Estimates for ideal, clean interfaces

- ε-Cu<sub>15</sub>Si<sub>4</sub>(110) grown on tetragonal Hf<sub>3</sub>Ge<sub>2</sub>(111): ML-estimated r2SCAN+rVV10 work of separation 3.7 J/m²
- film of Ir(001) on Mg-terminated aluminium diboride-type MgB<sub>2</sub>(0001): ML-estimated r2SCAN+rVV10 (remark: this method has passed no lab check, and failed one on pairs that react) work of separation 4.5 J/m²
- cubic FeNi<sub>3</sub>(110) grown on α-Cr<sub>2</sub>O<sub>3</sub>(01-12): ML-estimated r2SCAN+rVV10 (remark: this method failed a lab check: work of separation) work of separation 2 J/m²
- tetragonal Nb<sub>5</sub>Te<sub>4</sub>(110) grown on TaN(10-10) [P-6m2]: ML-estimated r2SCAN+rVV10 work of separation 0.8 J/m²
- orthorhombic Bi<sub>2</sub>GeO<sub>5</sub>(100) grown on cubic Li<sub>2</sub>Te(111): ML-estimated r2SCAN+rVV10 work of separation 0.7 J/m²
- hexagonal V<sub>2</sub>AlC(0001) grown on hexagonal CaAgAs(10-10): ML-estimated r2SCAN+rVV10 (remark: this method failed a lab check: work of separation) work of separation 3.2 J/m²
- trigonal Ti<sub>2</sub>O(10-10) grown on cubic ZnSe(110): ML-estimated r2SCAN+rVV10 (remark: this method failed a lab check: work of separation) work of separation 2.4 J/m²
- AgMg(110) on TiB(210) (FeB structure): ML-estimated r2SCAN+rVV10 (remark: this method has passed no lab check, and failed one on pairs that react) work of separation 2.4 J/m²
- hexagonal NiAs(10-10) grown on cubic Xe(111): ML-estimated r2SCAN+rVV10 (remark: this method failed a lab check: work of separation) work of separation 0.2 J/m²
- cubic LaNi<sub>2</sub>(110) grown on cubic FeCo(110): ML-estimated r2SCAN+rVV10 work of separation 3.4 J/m²
- orthorhombic BaPd(010) grown on tetragonal NbAs(101): ML-estimated r2SCAN+rVV10 work of separation 1.7 J/m²
- tetragonal WSi<sub>2</sub>(110) grown on tetragonal Cs<sub>2</sub>HgO<sub>2</sub>(110): ML-estimated r2SCAN+rVV10 (remark: this method failed a lab check: work of separation) work of separation 1.4 J/m²
- tetragonal Nb<sub>4</sub>N<sub>5</sub>(001) grown on cubic TmAu(100): ML-estimated r2SCAN+rVV10 work of separation 3.2 J/m²
- tetragonal ZnCN<sub>2</sub>(110) grown on antifluorite Na<sub>2</sub>Te(111): ML-estimated r2SCAN+rVV10 work of separation 0.4 J/m²
- P4/mbm Nb3Si2(110) on P4132 Ta3Al2C(110): ML-estimated r2SCAN+rVV10 work of separation 5.4 J/m²
- R-3m Bi4Se3(0001) on Pm-3m ThRh3(111): ML-estimated r2SCAN+rVV10 work of separation 2.1 J/m²
- trigonal SrMg<sub>2</sub>N<sub>2</sub>(10-11) grown on orthorhombic BaI<sub>2</sub>(101): ML-estimated r2SCAN+rVV10 work of separation 0.3 J/m²
- film of Ca(001) on Ti-terminated 211 MAX-type Ti<sub>2</sub>AlC(0001): ML-estimated r2SCAN+rVV10 (remark: this method has passed no lab check, and failed one on pairs that react) work of separation 2.1 J/m²
- P21/m Pt6Si5(001) on P63/mmc C(0001): ML-estimated r2SCAN+rVV10 work of separation 0.5 J/m²
- film of Rh(001) on TaN-terminated TaN(10−11) (tungsten carbide type): ML-estimated r2SCAN+rVV10 (remark: this method has passed no lab check, and failed one on pairs that react) work of separation 4.4 J/m²
- tetragonal CuAl<sub>2</sub>(110) grown on trigonal CaMg<sub>2</sub>Bi<sub>2</sub>(10-11): ML-estimated r2SCAN+rVV10 (remark: this method failed a lab check: work of separation) work of separation 1.1 J/m²
- Fm-3m HoAs(100) on P4/nmm SnO(001): ML-estimated r2SCAN+rVV10 (remark: this method failed a lab check: work of separation) work of separation 0.5 J/m²
- fcc Co(100) grown on WC-type ZrTe(11-20): ML-estimated r2SCAN+rVV10 work of separation 2.5 J/m²
- I-4 Ni3P(110) on P63/mmc Ti(0001): ML-estimated r2SCAN+rVV10 work of separation 4.3 J/m²
- R-3m PdCoO2(0001) on Fm-3m ThSe(100): ML-estimated r2SCAN+rVV10 work of separation 4.7 J/m²
- film of Mo(110) on B-terminated aluminium diboride-type TaB<sub>2</sub>(0001): ML-estimated r2SCAN+rVV10 (remark: this method has passed no lab check, and failed one on pairs that react) work of separation 4.8 J/m²
- tetragonal HfH<sub>2</sub>(112) grown on orthorhombic TlF(001): ML-estimated r2SCAN+rVV10 (remark: this method failed a lab check: work of separation) work of separation 1.3 J/m²
- tetragonal LaOF(001) grown on cubic SrTiO<sub>3</sub>(110): ML-estimated r2SCAN+rVV10 work of separation 1.8 J/m²
- α-Pa(101) grown on L12 VIr<sub>3</sub>(111): ML-estimated r2SCAN+rVV10 work of separation 5.3 J/m²
- cubic Mo<sub>3</sub>Si(110) grown on orthorhombic Ba<sub>2</sub>ZnBi<sub>2</sub>(010): ML-estimated r2SCAN+rVV10 (remark: this method failed a lab check: work of separation) work of separation 1.6 J/m²
- L21 Co<sub>2</sub>FeAl(110) grown on orthorhombic ZrGeTe<sub>4</sub>(010): ML-estimated r2SCAN+rVV10 (remark: this method failed a lab check: work of separation) work of separation 1.1 J/m²
- Tl(0001) on PbF2(111) (fluorite structure): ML-estimated r2SCAN+rVV10 (remark: this method failed a lab check: a work of adhesion's change between two substrates) work of separation 0.4 J/m²